Learned estimates of DFT results for possibly hypothetical materials (not calculations)

1. Pu5As4P2O25 (R-3): ML-DFT-r2SCAN mean linear thermal expansion at 300 K 4.0 ppm/K
2. LaMg3GaSi16 (I41md): ML-DFT-r2SCAN bulk modulus 79 GPa
3. (110)-oriented Zn4GaAlAs2Se4 surface (C222): ML-r2SCAN+rVV10 surface energy 0.67 J/m2
4. Li2AgRhCl6 (R3), Li and Rh on each other's sites, charge: 0: ML-DFT-r2SCAN energy to exchange two nearby atoms 1.17 eV
5. Ca(ClO3)2 (Pa-3), neutral V(Cl) defect, Cl-rich limit: ML-DFT-r2SCAN formation energy 3.90 eV
6. (010)-oriented VReNi6 surface (Pmm2): ML-DFT-r2SCAN work function 4.82 eV
7. amorphous Ge0.6Mg0.4O1.37N0.15 on Ge7Sn: ML-r2SCAN with hybrid band edges (remark: a learned potential made the glass; this method failed a lab check) electron barrier 1.86 eV
8. orthorhombic antiperovskite Ca3SiO (Pnma), F(O) defect, in the growth environment that most promotes this defect: ML-r2SCAN with HSE06 band edges (remark: further charges may be stable) formation energy with Fermi level in mid gap 0.59 eV
9. SrAl2P2O7 (R32), T/K = 300: ML-DFT-r2SCAN isotopically pure lattice thermal conductivity 3.9 W/(m K)
10. amorphous Si34As11Te55 (at.%): ML-r2SCAN+rVV10 (remark: a learned potential made the glass) Young's modulus 19.9 GPa
11. amorphous (Al2O3)0.575(TiO2)0.425: ML-DFT-HSE06 (remark: a learned potential made the glass) estimated gap with tail states 4.40 eV
12. O4Br2 (C2): ML-r2SCAN+rVV10 shear modulus 7.5 GPa
13. Al(001) bonded to KBr(001) (rock salt type): ML-r2SCAN+rVV10 (remark: this method failed a lab check) work of separation 0.25 J/m²
14. amorphous Hf0.47Zr0.36Ba0.17O0.56N0.84: ML-r2SCAN+rVV10 (remark: a learned potential made the glass) density 7.36 g/cm³
15. (20-21)-oriented LaO3 surface (P63/mmc): ML-DFT-r2SCAN work function 5.01 eV
16. amorphous Si0.88Zr0.12O0.65N0.9: ML-r2SCAN+rVV10 (remark: a learned potential made the glass) density 3.16 g/cm³
17. Ag3VS4 (P-43m): ML-r2SCAN+rVV10 estimated band gap 0.96 eV
18. Ti2Ta4V (P-1): ML-DFT-r2SCAN estimated band gap 0.00 eV
19. Ca2In2O5 (Ima2), neutral In vacancy, In-rich: ML-DFT-r2SCAN formation energy 6.42 eV
20. MoCl (P-6m2), Cl vacancy hopping, path: the easiest: ML-r2SCAN on a learned potential's paths migration barrier 0.92 eV
21. HgCd2SeS2 (Cmc21), Lu(Hg) defect: ML-DFT-HSE06 (remark: further charges may be stable) transition level above valence band (+1/0) 1.37 eV
22. CsNaSnPb3S18 (C2/c): ML-DFT-r2SCAN hole mass 3.8 m_e
23. LiY2Zn8Co5 (Fm-3m): ML-DFT-PBEsol bulk modulus 115 GPa
24. BaGa2Si2O8 (P21/c): ML-r2SCAN and HSE06 static dielectric constant 6.8